crystal; symmetry; functional; elastic modulus c12 [GPa]
LaAgAuMg2; Imm2; ML-r2SCAN; 54
Sc₅GeSb₂; Pnma; ML-r2SCAN; 52